| formula | method | remark | refractive index at 633 nm |
|---|---|---|---|
| amorphous Si₀.₉₇B₀.₀₃O₀.₁₂N₁.₂₄ | ML-r2SCAN with HSE06's shift | a learned potential made the glass; this method failed a lab check | 2.000 |
| amorphous Nb56W44 oxynitride with 50% N | ML-r2SCAN with HSE06's shift | a learned potential made the glass; this method failed a lab check | 2.571 |
| amorphous Ba51La39Sc10 oxide | ML-r2SCAN with HSE06's shift | a learned potential made the glass; this method failed a lab check | 2.003 |
| amorphous SiO₂-HfO₂ (molar ratio 52:48) | ML-r2SCAN with HSE06's shift | a learned potential made the glass; this method failed a lab check | 1.746 |
| amorphous Al68Mg27Y5 oxide | ML-r2SCAN with HSE06's shift | a learned potential made the glass; this method failed a lab check | 1.681 |
| amorphous Hf46La33Al21 oxynitride with 37% N | ML-r2SCAN with HSE06's shift | a learned potential made the glass; this method failed a lab check | 2.243 |
| amorphous B₀.₆₄Sr₀.₃₆O₀.₉₈N₀.₂₃ | ML-r2SCAN with HSE06's shift | a learned potential made the glass; this method failed a lab check | 1.688 |
| amorphous Sc₂O₃-PbO (molar ratio 48.1:51.9) | ML-r2SCAN with HSE06's shift | a learned potential made the glass; this method failed a lab check | 2.264 |